Learned estimates of DFT results (not first-principles results)

rhombohedral CaAlO$_{3}$ in R-3, no. 148 by ML-DFT-r2SCAN → bulk modulus B 143 GPa
orthorhombic EuLa$_{3}$O$_{4}$Cl$_{4}$ in Pmm2, no. 25 by ML-DFT-r2SCAN → modulus of rigidity (G) 35.7 GPa
Y(0001)/single-layer PdSe$_{2}$ by ML-r2SCAN+rVV10 with HSE06 band edges (remark: this method failed a lab check) → n-type Schottky barrier 1.12 eV
tetragonal Mo$_{5}$W$_{2}$V in I4/mmm, no. 139 by ML-DFT-r2SCAN → predicted bandgap 0.00 eV
orthorhombic Si$_{2}$AgRhAu$_{2}$ in Cmc2$_{1}$, no. 36 by ML-DFT-r2SCAN → resistivity ρ at 300 K 36.9 μΩ cm
arsenic in hexagonal close-packed cobalt at 900 K by ML-DFT-r2SCAN → intergranular segregation free energy -0.48 eV
AgTaO$_{3}$/KNbO$_{3}$ on a (001) SrTiO$_{3}$ substrate by an ML model of a dielectric-dependent hybrid with spin–orbit coupling (remark: this method failed a lab check) → VBO (AgTaO$_{3}$ − KNbO$_{3}$) 0.60 eV
rhombohedral Rh$_{2}$NiLa in R-3m, no. 166 by ML-DFT-r2SCAN → predicted bandgap 0.00 eV
SrAl$_{4}$O$_{7}$(100) (C2/c)/AlInN$_{2}$(010) (Pmc2$_{1}$) [wurtzite (10-10)] heterointerface by ML-r2SCAN+rVV10 with HSE06 band edges → VBO (SrAl$_{4}$O$_{7}$ − AlInN$_{2}$) -1.47 eV
Ag(111) (Fm-3m) contact to RbHgF$_{3}$(100) (Pm-3m) by ML-r2SCAN+rVV10 with HSE06 band edges (remark: this method failed a lab check) → n-type Schottky barrier 0.53 eV
Al$_{0.1875}$Ga$_{0.8125}$As/In$_{0.125}$Ga$_{0.875}$As on a (001) GaAs$_{0.6875}$Sb$_{0.3125}$ substrate by ML-HSE06 with spin–orbit coupling (remark: this method failed a lab check) → VBO (Al$_{0.1875}$Ga$_{0.8125}$As − In$_{0.125}$Ga$_{0.875}$As) -0.07 eV
triclinic W$_{2}$Gd$_{3}$CaLi$_{2}$O$_{12}$ in P1, no. 1 by ML-DFT-r2SCAN → bulk modulus B 123 GPa